Li3RuO2(O2) (P21/c, monoclinic)
functional: ML-r2SCAN+U
formation energy: -1.82 eV/atom

amorphous Si68Ta20Mg12 oxide
functional: ML-DFT-r2SCAN
remark: a learned potential made the glass
formation energy: -2.92 eV/atom

LaSi/GaN(10-10) interface
functional: ML-r2SCAN with HSE06 band edges
remark: this method failed a lab check
electron barrier: 0.92 eV

non-crystalline Si–C–N–O (37 at.% Si, 46 at.% C, 12 at.% N and 5 at.% O, 2.547 g/cm3)
functional: ML-DFT-r2SCAN
remark: a learned potential made the glass
static dielectric constant: 11.7